Estimates, from a fitted model

Columns: ML-estimated band-gap energy [electron-volts]; ML-estimated modulus of rigidity [GPa]; ML-estimated linear thermal expansivity [10⁻⁶/K]; ML-estimated coefficient of thermal conductivity [W/mK]; ML-estimated incompressibility [gigapascals]
Al5Bi3Te3 = 0.88 19 7.7 3.6 41
LiGa0.94Tb0.06Mo2O8 = 3.84 31 12 2.3 64
KRhO2 = 1.85 63 11 7.6 130
Zn3Fe14Cu5Te24S4 = 0.12 25 14 1.7 56
NdFe0.68Cr0.32O3 = 1.88 80 10 3.6 180
KCrTe2 = 0.81 21 18 1.9 36
CaGaFeO4 = 2.45 46 8 5.0 120
Ca0.9Cd0.1SF0.06 [P63mc, #186] = 3.84 34 15 2.3 62
GeTe0.9Se0.1 = 0.65 20 15 1.3 37
La0.4Bi1.6S3 = 0.88 24 15 0.64 49
KGd3SiS7 = 2.97 29 14 1.0 58
Ca3Ga2N4 = 2.90 69 10 4.7 120
Al0.62Ga0.38As = 2.15 44 5.1 18 75
VRb2I3O11 = 2.68 15 30 0.8 28
SiPtS = 1.49 90 6.6 13 180
RbGaI3 = 2.49 5.5 32 0.46 12
Pr10BiAs4S18Br9 = 2.25 21 16 0.69 44
Ag2S0.98O0.02 = 1.04 14 21 0.39 68
ScSrAgS3 = 2.31 34 14 1.3 64
Li2Ge(OH)6 [P21/c, #14] = 5.89 20 20 1.9 35
KLuTe2 [P-421m] = 2.39 19 18 1.9 31
CeTiS4 = 0.98 30 13 1.1 68
Cs4As3S14 = 2.53 6.5 31 0.9 11
Ce3AlSi9N16 = 3.45 110 4.7 9 190
Ir0.536Rh0.134S2 = 1.41 78 8 9 120
Zn0.4Hg0.6In2S4 = 1.93 24 10 1.8 74
Mg0.79Cd0.21WO4 = 4.01 57 8.0 3.3 150
Al0.89In0.11As = 2.21 40 4.6 17 72
Sr3Ge(BiS4)2 = 1.68 22 14 0.63 42
AuC2CsN2 = 3.81 7.0 24 1.4 14
Zn0.78Mn0.22Te = 2.23 20 7.9 4.1 45
BaAl1.6Cr0.4SiS6 = 2.64 21 11 1.0 42